Within ML-r2SCAN0, the neutral point defect V_O in Y8Sc7SbO24 (space group P-1) (O-rich) is found to have an E_f of 5.6 eV. Within ML-r²SCAN, the neutral point defect V_Si in erbium tungsten silicide ErW2Si2 (space group P4/nmm) (Si-rich) is found to have an E_f of 2.7 eV. Within ML-r²SCAN, the neutral point defect V_La in lanthanum aluminum germanide La2AlGe3 (space group Imm2) (La-rich) is found to have an E_f of 3.6 eV. The neutral point defect V_Ti in Ca2Y2Th62TiIr5C2 (space group P-62m) (Ti-rich) was studied in ML-r²SCAN, where its E_f equals 1.3 eV. The neutral point defect V_Te in Ag2MgGeTe3Se (space group Cm) (Te-rich) was studied in ML-r2SCAN+rVV10, where its E_f equals 1.7 eV. Within ML-r2SCAN+rVV10, the neutral point defect V_Ag in intermetallic Ba8Pd3Ag (space group R-3m) (Ag-rich) is found to have an E_f of 0.4 eV. Within ML-r²SCAN, the neutral point defect V_Bi in intermetallic Th2Zr24Sc3Bi7 (space group Pm) (Bi-rich) is found to have an E_f of 3.9 eV. Within ML-r²SCAN, the neutral point defect V_Ca in Ca3Ge2B6O16 (space group P2_1) (Ca-rich) is found to have an E_f of 11.0 eV. Within ML-r²SCAN, the neutral point defect V_Hg in LiAl8HgBi2As7 (space group P1) (Hg-rich) is found to have an E_f of 1.2 eV. A neutral N vacancy in KZr3N4 (space group R-3m) (N-rich) was studied in ML-r²SCAN, where its E_f equals 3.7 eV. Within ML-r²SCAN, the neutral point defect V_Se in LiAlGeSe4 (space group I-4) (Se-rich) is found to have an E_f of 2.2 eV. Within ML-r²SCAN, the neutral point defect V_Au in intermetallic SrMg4Au5 (space group P4/mmm) (Au-rich) is found to have an E_f of 0.9 eV.